{"formula": "Ba2Y(CO3)2F3", "sg": "Pbcn", "case": "S on F's site, in the growth that favours it most", "xc": "ML-r2SCAN with HSE06 band edges", "remark": "further charges may be stable", "formation energy with Fermi level in mid gap [eV]": 1.49}
{"formula": "Cd4 Se3 Te1", "sg": "R3m, no. 160", "case": "F-on-Se substitution (FSe), under the most favorable growth conditions for the defect", "xc": "ML-r2SCAN+rVV10 with HSE06 band edges", "remark": "further charges may be stable", "formation energy with Fermi level in mid gap [eV]": 1.00}
{"formula": "S1 Se7 Zn8", "sg": "F-43m, no. 216", "case": "P-on-S substitution (PS)", "xc": "an ML model of the study of a defect (r2SCAN, against HSE06's band edges, with one trapped carrier's self-interaction removed)", "remark": "further charges may be stable", "defect's formation energy in mid-gap, under the growth that favours it [eV]": 0.29}
{"formula": "Ca1 Se1", "sg": "Cmcm, no. 63", "case": "Ge at an interstitial site (Ge_i)", "xc": "an ML model of the study of a defect (r2SCAN+rVV10, against HSE06's band edges)", "remark": "further charges may be stable", "defect's formation energy in mid-gap, under the growth that favours it [eV]": 2.97}
{"formula": "CaBi2O4", "sg": "C2/m", "case": "Sm on Ca's site, in the growth that favours it most", "xc": "ML-r2SCAN with HSE06 band edges", "remark": "further charges may be stable", "formation energy with Fermi level in mid gap [eV]": -0.28}
{"formula": "AgZnAlTe3", "sg": "Cm", "case": "Li on Zn's site, in the growth that favours it most", "xc": "ML-r2SCAN+rVV10 with HSE06 band edges", "remark": "further charges may be stable", "formation energy with Fermi level in mid gap [eV]": -0.26}
{"formula": "AgBeAl2Te4", "sg": "I-4", "case": "N on Te's site, in the growth that favours it most", "xc": "ML-r2SCAN+rVV10 with HSE06 band edges", "remark": "further charges may be stable", "formation energy with Fermi level in mid gap [eV]": 2.62}
{"formula": "Na2 O2 Sr1", "sg": "I4/mmm, no. 139", "case": "O interstitial (O_i), under the most favorable growth conditions for the defect", "xc": "ML-r2SCAN with HSE06 band edges", "remark": "further charges may be stable", "formation energy with Fermi level in mid gap [eV]": 1.08}
{"formula": "Zn2GeS4", "sg": "Pnma", "case": "La on Zn's site, in the growth that favours it most", "xc": "ML-r2SCAN with HSE06 band edges", "remark": "further charges may be stable", "formation energy with Fermi level in mid gap [eV]": 1.71}
{"formula": "Cu1 Ga1 Te4 Zn2", "sg": "I-42m, no. 121", "case": "Pt-on-Ga substitution (PtGa)", "xc": "an ML model of the study of a defect (r2SCAN, against HSE06's band edges)", "remark": "further charges may be stable", "defect's formation energy in mid-gap, under the growth that favours it [eV]": 1.61}
{"formula": "Ti2Pd2GaSb", "sg": "I-42d", "case": "C on Sb's site, in the growth that favours it most", "xc": "ML-r2SCAN with HSE06 band edges", "remark": "further charges may be stable", "formation energy with Fermi level in mid gap [eV]": 5.36}
{"formula": "Cd1 Co2 O4", "sg": "Fd-3m, no. 227", "case": "H at an interstitial site (H_i)", "xc": "an ML model of the study of a defect (r2SCAN, against HSE06's band edges, with one trapped carrier's self-interaction removed)", "remark": "further charges may be stable", "defect's formation energy in mid-gap, under the growth that favours it [eV]": 1.50}
{"formula": "Mg1 S1 Se1 Zn1", "sg": "R3m, no. 160", "case": "Zn vacancy (VZn), under the most favorable growth conditions for the defect", "xc": "ML-r2SCAN+rVV10 with HSE06 band edges", "remark": "further charges may be stable", "formation energy with Fermi level in mid gap [eV]": 1.61}
{"formula": "CaBi2HfO6", "sg": "R3", "case": "As on O's site, in the growth that favours it most", "xc": "ML-r2SCAN with HSE06 band edges", "remark": "further charges may be stable", "formation energy with Fermi level in mid gap [eV]": 3.92}
{"formula": "Al1 Sb3", "sg": "P6_3mc, no. 186", "case": "Sb vacancy (VSb), under the most favorable growth conditions for the defect", "xc": "ML-r2SCAN with HSE06 band edges", "remark": "further charges may be stable", "formation energy with Fermi level in mid gap [eV]": 1.91}
{"formula": "Ga1 In3 Sb4", "sg": "P-43m, no. 215", "case": "H at an interstitial site (H_i)", "xc": "an ML model of the study of a defect (r2SCAN+rVV10, against HSE06's band edges)", "remark": "further charges may be stable", "defect's formation energy in mid-gap, under the growth that favours it [eV]": 1.73}
{"formula": "Ge2 S1 Te1", "sg": "P2_1/m, no. 11", "case": "I-on-S substitution (IS), under the most favorable growth conditions for the defect", "xc": "ML-r2SCAN+rVV10 with HSE06 band edges", "remark": "further charges may be stable", "formation energy with Fermi level in mid gap [eV]": 1.60}
{"formula": "Ba1 Ca5 Se6", "sg": "C2/m, no. 12", "case": "Se vacancy (VSe), under the most favorable growth conditions for the defect", "xc": "ML-r2SCAN+rVV10 with HSE06 band edges", "remark": "further charges may be stable", "formation energy with Fermi level in mid gap [eV]": -0.48}
{"formula": "Cr1 K1 O3", "sg": "P-6m2, no. 187", "case": "Li at an interstitial site (Li_i)", "xc": "an ML model of the study of a defect (r2SCAN, against HSE06's band edges)", "remark": "further charges may be stable", "defect's formation energy in mid-gap, under the growth that favours it [eV]": 0.31}
{"formula": "MgSnO3", "sg": "P-31c", "case": "Mg vacancy, in the growth that favours it most", "xc": "ML-r2SCAN with HSE06 band edges", "remark": "further charges may be stable", "formation energy with Fermi level in mid gap [eV]": 3.70}
{"formula": "wurtzite-derived Mg2PN3", "case": "C-on-N substitution (CN), under the most favorable growth conditions for the defect", "xc": "ML-r2SCAN with HSE06 band edges", "remark": "further charges may be stable", "formation energy with Fermi level in mid gap [eV]": 1.23}
{"formula": "As2 Mg5 Si1", "sg": "R-3m, no. 166", "case": "F at an interstitial site (F_i), under the most favorable growth conditions for the defect", "xc": "ML-r2SCAN+rVV10 with HSE06 band edges", "remark": "further charges may be stable", "formation energy with Fermi level in mid gap [eV]": 1.31}
{"formula": "Al1 Fe1 O3", "sg": "C2/m, no. 12", "case": "O vacancy (VO), under the most favorable growth conditions for the defect", "xc": "ML-r2SCAN with HSE06 band edges", "remark": "further charges may be stable", "formation energy with Fermi level in mid gap [eV]": 1.38}
{"formula": "Lu1 O4 Ta1", "sg": "P2/c, no. 13", "case": "Mg-on-Lu substitution (MgLu), under the most favorable growth conditions for the defect", "xc": "ML-r2SCAN with HSE06 band edges", "remark": "further charges may be stable", "formation energy with Fermi level in mid gap [eV]": 0.27}
{"formula": "Al1 N1 O2 Zn2", "sg": "Cmc2_1, no. 36", "case": "Au-on-Al substitution (AuAl)", "xc": "an ML model of the study of a defect (r2SCAN, against HSE06's band edges)", "remark": "further charges may be stable", "defect's formation energy in mid-gap, under the growth that favours it [eV]": 6.07}
{"formula": "Ba1 F1 S1", "sg": "C2/m, no. 12", "case": "O-on-F substitution (OF), under the most favorable growth conditions for the defect", "xc": "ML-r2SCAN with HSE06 band edges", "remark": "further charges may be stable", "formation energy with Fermi level in mid gap [eV]": 0.68}
{"formula": "CsB3O3F2(OH)2", "sg": "P21/c", "case": "Cu on O's site, in the growth that favours it most", "xc": "ML-r2SCAN with HSE06 band edges", "remark": "further charges may be stable", "formation energy with Fermi level in mid gap [eV]": 2.95}
{"formula": "Ag1 Al2 Cu1 Te4", "sg": "I-4, no. 82", "case": "Mg-on-Cu substitution (MgCu), under the most favorable growth conditions for the defect", "xc": "ML-r2SCAN+rVV10 with HSE06 band edges", "remark": "further charges may be stable", "formation energy with Fermi level in mid gap [eV]": 0.85}
{"formula": "Cu2 Ga1 In1 O4", "sg": "P-3m1, no. 164", "case": "N-on-O substitution (NO), under the most favorable growth conditions for the defect", "xc": "ML-r2SCAN with HSE06 band edges", "remark": "further charges may be stable", "formation energy with Fermi level in mid gap [eV]": 3.22}
{"formula": "Si", "sg": "Cmcm", "case": "As on Si's site", "xc": "an ML model of the study of a defect (r2SCAN, against HSE06's band edges)", "remark": "further charges may be stable", "defect's formation energy in mid-gap, under the growth that favours it [eV]": 0.36}
{"formula": "O4 Sn1 W1", "sg": "P2_1/c, no. 14", "case": "N-on-O substitution (NO)", "xc": "an ML model of the study of a defect (r2SCAN+rVV10, against HSE06's band edges)", "remark": "further charges may be stable", "defect's formation energy in mid-gap, under the growth that favours it [eV]": 1.56}